Compound  Functional  Remark  Contact angle [degrees]
Nb(110) on MgGa2O4(001) (spinel structure)  ML-r2SCAN+rVV10  this method failed a lab check  113